{"formula": "YCuCdAg2", "sg": "I-4m2, #119", "xc": "ML-DFT (r2SCAN)", "ε″ (interband, 1 eV)": 29.5}
{"formula": "Mn3CuPo4", "sg": "I-42m", "xc": "ML-DFT (r2SCAN)", "ε″ (interband, 1 eV)": 6.5}
{"formula": "SrNi2SnSb", "sg": "P4/nmm, #129", "xc": "ML-DFT (r2SCAN)", "ε″ (interband, 1 eV)": 20.9}
{"formula": "MnPdTe4", "sg": "C2/m", "xc": "ML-DFT (r2SCAN)", "ε″ (interband, 1 eV)": 44.2}
{"formula": "Mg7Au2", "sg": "P-3m1, #164", "xc": "ML-DFT (r2SCAN)", "ε″ (interband, 1 eV)": 48.3}
{"formula": "TeAu2O5", "sg": "Immm, #71", "xc": "ML-DFT (r2SCAN)", "ε″ (interband, 1 eV)": 5.09}
{"formula": "Sr3Pd4Al2", "sg": "C2/m", "xc": "ML-DFT (r2SCAN)", "ε″ (interband, 1 eV)": 25.5}
{"formula": "Ca8Ga2IrPt", "sg": "Pbam, #55", "xc": "ML-DFT (r2SCAN)", "ε″ (interband, 1 eV)": 27.4}